compound; space group; functional; small-sphere absorption in water over the 400–700 nm range [μm²/μm³]
AlY4Ge4; C2/m; ML-DFT-r2SCAN; 13